InGa3Te4 (P63mc)
functional: ML-r²SCAN+rVV10 and r²SCAN
maximum k_t²: 0.1 %

MnGe(BO3)2 (P-1, triclinic), at T = 300 K
functional: ML-r²SCAN+U
lattice thermal conductivity of a polycrystal with 100 nm grains: 8 W/(m K)

Zr3Sc4Al5Pt4 intermetallic (P1, triclinic)
functional: ML-r2SCAN
elastic constant C44: 67 GPa

bismuth sulfide (Bi2S3) (C2/m, monoclinic)
functional: ML-r²SCAN+rVV10 and r²SCAN
mean LO phonon frequency ωLO: 26 meV